Machine-learning estimates, not calculations

| Compound | Functional | Remark | Ideal work of separation [J/m^2] |
|---|---|---|---|
| fcc Rh (111) deposited on kagome CoSn (202̄1) | estimated r2SCAN+rVV10 | - | 3.82 |
| fcc Cu (111) deposited on tetragonal HfH₂ (101) | estimated r2SCAN+rVV10 | - | 2.61 |
| Pnnm PtO2(100) on P63/m AcCl3(10-10) | estimated r2SCAN+rVV10 | - | 1.17 |
| orthorhombic V₃B₄ (001) deposited on orthorhombic Cu₃Sn (001) | estimated r2SCAN+rVV10 | - | 3.24 |
| tetragonal TiAl (110) deposited on cubic BaO (100) | estimated r2SCAN+rVV10 | this method failed a lab check: work of separation | 1.68 |
| cubic FeSi (110) deposited on tetragonal InGaSb₂ (001) [zincblende (100)] | estimated r2SCAN+rVV10 | - | 1.68 |
| Fm-3m Ca(110) on Pmc21 AlInN2(010) [wurtzite (10-10)] | estimated r2SCAN+rVV10 | this method failed a lab check: work of separation | 2.61 |
| fcc Ac (100) deposited on hexagonal Ru₂B₃ (101̄1) | estimated r2SCAN+rVV10 | - | 3.08 |